{"compound": "triclinic Cl2O3RbSY", "space_group": "#2", "method": "ML-r2SCAN", "electronic permittivity": 2.60}
{"compound": "hexagonal Pt2Se", "space_group": "#194", "system": "(10-10) surface", "method": "ML-RPBE", "adsorption energy of OOH by RPBE [eV]": 4.23}
{"compound": "In0.375Ga0.625As/In0.25Al0.75As0.8125P0.1875 on In0.125Ga0.875As(001)", "method": "ML-HSE06+SOC", "remark": "this method failed a lab check", "electron barrier from the first layer into the second [eV]": 0.60}
{"compound": "amorphous SiO2/HfO2 with an oxide layer of 75% Lu and 25% Eu", "method": "ML-r2SCAN", "remark": "a learned potential made the glass; this method failed a lab check; the HfO2 is largely crystalline", "threshold shift [V]": -0.302}